{"formula": "Zn2FeCuB2", "sg": "P6/mmm, hexagonal", "case": "(21-30) facet", "xc": "ML-r²SCAN", "γ_surf [J m-2]": 1.64}
{"formula": "Ba2(O2)F2", "sg": "C2/m, monoclinic", "case": "(11-1) facet", "xc": "ML-r²SCAN", "γ_surf [J m-2]": 0.41}
{"formula": "NdInTe2", "sg": "Cmcm", "case": "(131) surface", "xc": "ML-r²SCAN+rVV10", "γ_surf [J m-2]": 0.54}
{"formula": "Tl5SrTiNbSe8", "sg": "Pc, monoclinic", "case": "(100) facet", "xc": "ML-r²SCAN+rVV10", "γ_surf [J m-2]": 0.27}
{"formula": "TiPtIn", "sg": "P6_3/mmc, hexagonal", "case": "(10-10) facet", "xc": "ML-r²SCAN", "γ_surf [J m-2]": 1.55}
{"formula": "Mg8Pd2Zn", "sg": "C2/m", "case": "(201) surface", "xc": "ML-r²SCAN", "γ_surf [J m-2]": 0.91}
{"formula": "Er2CuZn", "sg": "P4/mmm, tetragonal", "case": "(001) facet", "xc": "ML-r²SCAN+rVV10", "γ_surf [J m-2]": 1.51}
{"formula": "Tl2CdZrSe4", "sg": "I-42m", "case": "(001) surface", "xc": "ML-r²SCAN", "γ_surf [J m-2]": 0.17}
{"formula": "In3Pt12Zn", "sg": "P4/mmm, tetragonal", "case": "(100) facet", "xc": "ML-r²SCAN", "γ_surf [J m-2]": 1.69}
{"formula": "Ga4SnBi2N", "sg": "I-42m, tetragonal", "case": "(110) facet", "xc": "ML-r²SCAN+rVV10", "γ_surf [J m-2]": 0.45}
{"formula": "Li3IrPd4Cd4Zn4", "sg": "Fm-3m, cubic", "case": "(100) facet", "xc": "ML-r²SCAN+rVV10", "γ_surf [J m-2]": 1.36}
{"formula": "Li3Zn2", "sg": "R-3m", "case": "(0001) surface", "xc": "ML-r²SCAN", "γ_surf [J m-2]": 0.59}
{"formula": "HfZrRu4", "sg": "P6_3mc, hexagonal", "case": "(11-21) facet", "xc": "ML-r²SCAN", "γ_surf [J m-2]": 2.59}
{"formula": "Co2NiSb6Te12", "sg": "P4/mmm", "case": "(201) surface", "xc": "ML-r²SCAN+rVV10", "γ_surf [J m-2]": 0.39}
{"formula": "S8Se", "sg": "P-3m1", "case": "(10-12) surface", "xc": "ML-r²SCAN+D4", "γ_surf [J m-2]": 0.12}
{"formula": "Nb2Mn3Pt", "sg": "R-3m, rhombohedral", "case": "(02-21) facet", "xc": "ML-r²SCAN", "γ_surf [J m-2]": 2.30}